# Machine-learning estimates for known or invented materials (not simulated directly)

ML-r2SCAN+rVV10 predicts that fcc Cu (111) on top of orthorhombic AlGaN2 (110) [wurtzite (10-10)] (remark: this method failed a lab check) has a work per unit area to separate the interface into two free surfaces of 2.0 J m⁻². ML-r2SCAN+rVV10 predicts that tetragonal PdS (110) on top of monoclinic Ag2SiS3 (001) (remark: this method failed a lab check) has a work per unit area to separate the interface into two free surfaces of 0.6 J m⁻². ML-r2SCAN+rVV10 gives bct In (110) on top of face-centered cubic Ag (111), coincidence cell 3 (remark: this method failed a lab check) a work per unit area to separate the interface into two free surfaces of 1.6 J m⁻². ML-r2SCAN+rVV10 predicts that orthorhombic Bi2SiO5 (100) on top of orthorhombic InBr (010) (remark: this method failed a lab check) has a work per unit area to separate the interface into two free surfaces of 0.5 J m⁻². ML-r2SCAN+rVV10 predicts that FeB-type ZrGe (010) on top of tetragonal SnO2 (101) (remark: this method failed a lab check) has a work per unit area to separate the interface into two free surfaces of 2.7 J m⁻². ML-r2SCAN+rVV10 predicts that Pnma SrIn2O4(100) on R-3m AgScO2(0001) (remark: this method failed a lab check) has a work per unit area to separate the interface into two free surfaces of 2.2 J m⁻². ML-r2SCAN+rVV10 predicts that cubic HoTl (110) on top of tetragonal BaHfN2 (001) (remark: this method failed a lab check) has a work per unit area to separate the interface into two free surfaces of 1.1 J m⁻². ML-r2SCAN+rVV10 predicts that Pmn21 Cu2ZnSiS4(010) on I-42m Ag2ZnSnS4(103) (remark: this method failed a lab check) has a work per unit area to separate the interface into two free surfaces of 0.5 J m⁻². ML-r2SCAN+rVV10 predicts that α-Ga (001) on top of tetragonal Cu2ZnSnSe4 (100) (remark: this method failed a lab check) has a work per unit area to separate the interface into two free surfaces of 1.0 J m⁻². ML-r2SCAN+rVV10 predicts that orthorhombic YSi (010) on top of orthorhombic LiC (011) (remark: this method failed a lab check) has a work per unit area to separate the interface into two free surfaces of 0.9 J m⁻². ML-r2SCAN+rVV10 predicts that NaCl-type NaH (100) on top of cubic SrO (100) (remark: this method failed a lab check) has a work per unit area to separate the interface into two free surfaces of 0.4 J m⁻². ML-r2SCAN+rVV10 predicts that Pm-3n V3Sb(111) on C2/c YNbO4(010) (remark: this method failed a lab check) has a work per unit area to separate the interface into two free surfaces of 2.0 J m⁻². ML-r2SCAN+rVV10 predicts that cubic NiAl (110) on top of cubic PbS (110) (remark: this method failed a lab check) has a work per unit area to separate the interface into two free surfaces of 1.1 J m⁻². ML-r2SCAN+rVV10 predicts that tetragonal TaP (001) on top of t-HfO2 (100) (remark: this method failed a lab check) has a work per unit area to separate the interface into two free surfaces of 2.4 J m⁻². ML-r2SCAN+rVV10 predicts that cubic RbF (100) on top of mullite-type Bi2Al4O9 (010) (remark: this method failed a lab check) has a work per unit area to separate the interface into two free surfaces of 0.3 J m⁻². ML-r2SCAN+rVV10 predicts that cubic CdSe (100) on top of hexagonal MoSe2 (0001) (remark: this method failed a lab check) has a work per unit area to separate the interface into two free surfaces of 0.3 J m⁻². ML-r2SCAN+rVV10 predicts that cubic ScPt (110) on top of t-ZrO2 (001) (remark: this method failed a lab check) has a work per unit area to separate the interface into two free surfaces of 1.9 J m⁻². ML-r2SCAN+rVV10 gives Fm-3m Al(100) on Imma SiB3(010) (remark: this method failed a lab check) a work per unit area to separate the interface into two free surfaces of 2.4 J m⁻². ML-r2SCAN+rVV10 predicts that hexagonal NbN (10-10) on top of tetragonal LaOF (100) (remark: this method failed a lab check) has a work per unit area to separate the interface into two free surfaces of 0.7 J m⁻². ML-r2SCAN+rVV10 gives Pnnm CaBr2(110) on P213 RuGe(100) (remark: this method failed a lab check) a work per unit area to separate the interface into two free surfaces of 0.5 J m⁻². ML-r2SCAN+rVV10 gives orthorhombic Ca2Si (011) on top of hexagonal ZnO (11-20) (remark: this method failed a lab check) a work per unit area to separate the interface into two free surfaces of 1.9 J m⁻². ML-r2SCAN+rVV10 gives tetragonal Bi2OS2 (001) on top of cubic CaO (100) (remark: this method failed a lab check) a work per unit area to separate the interface into two free surfaces of 0.5 J m⁻². ML-r2SCAN+rVV10 gives cubic Y2O3 (110) on top of monoclinic YTaO4 (001), coincidence cell 2 (remark: this method failed a lab check) a work per unit area to separate the interface into two free surfaces of 1.7 J m⁻². ML-r2SCAN+rVV10 gives bct In (101) on top of hexagonal Ti (10-11) (remark: this method failed a lab check) a work per unit area to separate the interface into two free surfaces of 2.8 J m⁻².